Calculated results with some random noise added

Compound & Space group & System & Theory & Remark & Result \\
\hline
4H-SiC & P63mc & Be on Si's site next to Be on Si's site & approximate HSE & Be_Si–Be_Si(0) may not be converged; Be_Si–Be_Si can rearrange into a lower defect & pairing energy (E_F at the VBM, energy cost of separating the pair) 0.31 eV \\
HfZrO4 & Pc & C on O's site next to Ti on Hf's site, an ordered alloy & approximate HSE & some electrons of C_O–Ti_Hf(-3) may be the host's own & E(3-/2-) - E_VBM 4.96 eV \\
monoclinic hafnium(IV) oxide & - & Lu substituting for Hf complexed with S substituting for O (LuHf–SO) & approximate HSE & Lu_Hf–S_O(+7) may not be converged; S_O(+8) may not be converged; a level of Lu_Hf–S_O may be missing & pairing energy ((Lu_Hf-S_O)⁷⁺ from Lu_Hf⁻ + S_O⁸⁺, energy cost of separating the pair) 1.71 eV \\
hexagonal lanthanum sesquioxide & #164 & interstitial Br (Br_i) diffusion, q=-1 & approximate r²SCAN & - & migration energy barrier E_m parallel to the (0 0 1) plane 0.61 eV \\
zinc monoxide & - & V_Zn-mediated Si_Zn diffusion, q=0 & approximate r²SCAN & - & migration energy barrier E_m parallel to the (0 0 1) plane 2.49 eV \\
germanium & - & Si at a substitutional site complexed with H at an interstitial site (Si_Ge–H_i) & approximate HSE & - & pairing energy ((Si_Ge-H_i)⁻ from Si_Ge⁰ + H_i⁻, energy cost of separating the pair) 0.2 eV \\
rutile germanium(IV) oxide & - & Al substituting for Ge complexed with an O monovacancy (AlGe–VO) & approximate HSE & - & E(-/+) - E_VBM 3.45 eV \\
α-quartz SiO2 & P3221 & C on Si's site next to Zr on Si's site & approximate HSE & - & pairing energy (neutral pair from neutral constituents, energy cost of separating the pair) 0.7 eV \\
zirconium(IV) silicate & #141 & Al substituting for Si complexed with F substituting for O (AlSi–FO) & approximate HSE & - & E_CBM - E(-/0) -0.24 eV \\
diamond cubic Si & Fd-3m & P on Si's site next to P on Si's site & approximate HSE & - & E_CBM - E(+/2+) 0.6 eV \\
tetragonal strontium titanium trioxide & - & Al substituting for Ti complexed with Na substituting for Sr (AlTi–NaSr) & approximate HSE & sensitive to the host's soft mode; the perfect host can distort, which the reference lacks; the host may rearrange around Al_Ti–Na_Sr(0) & pairing energy (neutral pair from neutral constituents, energy cost of separating the pair) 0.79 eV \\
baddeleyite (zirconium(IV) oxide) & - & N substituting for O complexed with Y substituting for Zr (NO–YZr) & approximate HSE & - & pairing energy ((N_O-Y_Zr)³⁺ from N_O⁴⁺ + Y_Zr⁻, energy cost of separating the pair) 1.17 eV \\
magnesium monoxide & - & Ti substituting for Mg complexed with H at an interstitial site (Ti_Mg–H_i) & approximate HSE & - & E(0/+) - E_VBM 4.04 eV \\
beta-Ga2O3 & C2/m & Ge on Ga's site next to Zn on Ga's site & approximate HSE & - & pairing energy ((Ge_Ga-Zn_Ga)⁺ from Ge_Ga⁺ + Zn_Ga⁰, energy cost of separating the pair) 0.07 eV \\
gallium monoarsenide & - & interstitial Ni (Ni_i) diffusion, q=0 & approximate HSE & - & migration barrier for 3D percolation 0.2 eV \\
indium monophosphide & - & Mg substituting for In complexed with Zn substituting for In (MgIn–ZnIn) & approximate HSE & - & pairing energy (neutral pair from neutral constituents, energy cost of separating the pair) 0.24 eV \\